# Surrogate-model predictions for materials that may not exist (not calculations)

La2O14STe4 (P-1) was studied in ML-r²SCAN+SOC, where its CB spin-splitting coefficient α equals 0.0000 eV Å.
Within ML-r²SCAN+SOC, C10H6ClN3S (P-1) is found to have a CB spin-splitting coefficient α of 0.0000 eV Å.